Surrogate-model predictions

At the estimated hybrid DFT (HSE06) level, the Ag–Ti complex (Ag_Ge–Ti_Ge) in alpha-quartz GeO2 (space group P3_121, No. 152) shows a pair binding energy (neutral pair from neutral constituents, > 0 is attractive) of 0.59 eV.

At the ML-hybrid DFT (HSE06) level, Nb on Ti's site next to Se on O's site in anatase TiO2 (space group I41/amd) shows a pair binding energy (Nb_Ti^{+} + Se_O^{2+} -> (Nb_Ti-Se_O)^{3+}, > 0 is attractive) of -0.22 eV.

At the surrogate hybrid DFT (HSE06) level, N at an interstitial site paired with vanadium at an interstitial site in diamond cubic Si shows a pair binding energy (N_i^{0} + vanadium_i^{+} -> (N_i-vanadium_i)^{+}, > 0 is attractive) of 2.13 eV.

According to ML-predicted hybrid DFT (HSE06), the Ag–Fe complex (Ag_Al–Fe_Al) in wurtzite AlN (space group P6_3mc, No. 186) has a pair binding energy (Ag_Al^{-} + Fe_Al^{0} -> (Ag_Al-Fe_Al)^{-}, > 0 is attractive) of 0.36 eV.

At the estimated hybrid DFT (HSE06) level, the As–S complex (As_W–S_Se) in 2H-WSe2 shows a pair binding energy (neutral pair from neutral constituents, > 0 is attractive) of 0.01 eV.

At the ML-predicted hybrid DFT (HSE06) level, the Ge–N complex (Ge_Mo–N_S) in 2H-MoS2 shows a pair binding energy (neutral pair from neutral constituents, > 0 is attractive) of 0.1 eV.

According to ML-estimated hybrid DFT (HSE06), the Re–O complex (Re_Hf–O_i) in monoclinic HfO2 (space group P2_1/c, No. 14) has a pair binding energy (neutral pair from neutral constituents, > 0 is attractive) of 2.64 eV.

At the estimated hybrid DFT (HSE06) level, the F–Ta complex (F_O–Ta_In) in bixbyite In2O3 shows a pair binding energy (F_O^{+} + Ta_In^{2+} -> (F_O-Ta_In)^{3+}, > 0 is attractive) of -0.84 eV.

According to estimated hybrid DFT (HSE06), the N–Mn complex (N_O–Mn_i) in theta-Al2O3 has a pair binding energy (Fermi level in the middle of the gap, > 0 is attractive) of 1.82 eV.

At the ML-predicted hybrid DFT (HSE06) level, the Hf–vacancy complex (Hf_Si–V_Si) in β-Si3N4 shows a pair binding energy (Hf_Si^{0} + V_Si^{0} + h⁺ -> (Hf_Si-V_Si)^{+}, > 0 is attractive) of 1.46 eV.

According to estimated hybrid DFT (HSE06), the As–Mg complex (As_In–Mg_Ga) in InGaZnO4 (space group P2/m, No. 10) (ordered alloy structure) has a pair binding energy (As_In^{0} + Mg_Ga^{-} -> (As_In-Mg_Ga)^{-}, > 0 is attractive) of 0.16 eV.

According to ML-estimated hybrid DFT (HSE06), the Ti–Li complex (Ti_W–Li_i) in 2H-WS2 (space group P6_3/mmc, No. 194) has a pair binding energy (Ti_W^{-} + Li_i^{+} -> (Ti_W-Li_i)^{0}, > 0 is attractive) of 0.58 eV.